However they are worded, all statements below give machine-learned estimates of the named method's results, not calculations or measurements. Some random noise has been added.

The surrogate hybrid DFT (HSE06) result for the complex binding energy (positive = bound) for neutral pair from neutral constituents of Mn on Mg's site next to Mn on Mg's site in MgO (Fm-3m) is 1.4 eV.
The short answer is that the surrogate hybrid DFT (HSE06) Eb (neutral defects, energy cost of separating the pair) for a defect pair of Cu replacing In and N replacing O in bixbyite In2O3 (Ia-3) is 1.08 eV.
Turning to rhenium on the Mo sublattice as a nearest neighbour of the fluorine adatom in 1L-MoS$_2$ (remark: all defects neutral), the surrogate hybrid DFT (HSE06) defect-defect binding energy amounts to about 1.3 eV.
The table lists the surrogate hybrid DFT (HSE06) pair binding energy (neutral defects, positive means attraction) for a missing zinc atom neighboring a substitutional germanium impurity at the zinc site in zinc telluride (ZnTe) as about 2.6 eV.
When the 1NN complex of one chromium atom in place of a host Te atom with the C_Mo substitutional defect in 1L-MoTe$_2$ is treated with surrogate hybrid DFT (HSE06), the binding energy (energy released when two neutral defects form a neutral pair) is 2.4 eV.
For interstitial Cu next to interstitial S in anatase TiO2 (I41/amd), the surrogate hybrid DFT (HSE06) binding energy (positive if they attract) (between neutral defects) is about 2.19 eV.
In surrogate hybrid DFT (HSE06), the binding energy (positive if they attract) (between neutral defects) associated with Y on La's site next to interstitial Ag in hexagonal La2O3 (P-3m1) is 1.04 eV.
Checked the surrogate hybrid DFT (HSE06) Eb (neutral defects, > 0 is attractive) for the P_Ti-N_i complex in rutile TiO2 (P42/mnm, No. 136) and got about 3.25 eV.
